Formula; Space group; Method; Predicted VBM–CBM gap [eV]
Al2Ga2BeMgS2Se6; Cmm2; ML-HSE06; 2.76
VNbO5; Pmn2_1; ML-GW (G0W0@r2SCAN); 3.51
Sn5Co3Y2; I-43m; ML-HSE06; 0.00
Sc3Se2; C2/m; ML-GW (G0W0@HSE06); 0.47